Estimates, from a fitted model

# ML-estimated bulk modulus [GPa]; ML-estimated Debye temperature [K]
SrMg(SiO3)2: 100, 592
Bi1.97Ga0.03Te3 (space group No. 166): 34, 159
S9Se3Y2 (space group Pnma): 23, 216
Fe0.99Te0.92Zn0.01: 33, 190
K3CuAl5O10 (space group No. 14): 71, 461
Ti3As0.7Si1.3: 140, 479
Pr4Si5O16: 100, 451
BSe (boron monoselenide) (space group No. 166): 42, 345